Estimates, from a fitted model

For each compound: ML-estimated volume per atom [Å³ per atom]; ML-estimated Debye temperature θ_D [kelvins]
FeAs(OF)$_{2}$ | 13.30 350
Gd$_{0.1}$Sc$_{1.9}$Cd$_{3}$Ge$_{3}$O$_{12}$ | 12.25 440
Bi6Ga2PtO8 | 16.64 250
Rb2Tc0.97Ir0.03F6 | 16.39 230
CaC$_{5}$ClO$_{5}$ | 15.24 310
rubidium hexabromoplatinate | 31.6 120
rubidium zinc cobalt fluoride Rb$_{9}$Zn$_{2}$Co$_{5}$F$_{23}$ | 15.16 340
AgHCl$_{2}$ | 20.0 140
chromium trisulfide | 17.48 370
KSnPHO4N | 13.30 370
K$_{2}$CuFeC$_{6}$O$_{6}$ | 15.92 330
cerium boride Ce$_{4}$B | 27.0 170
BaCuPO$_{4}$F | 13.03 380
Na$_{4}$Lu$_{2}$Si$_{2}$O$_{9}$ | 13.13 440
PbC2Te2O6F6 | 14.27 210
Rb$_{2}$B$_{2}$P$_{2}$O$_{9}$ | 12.97 470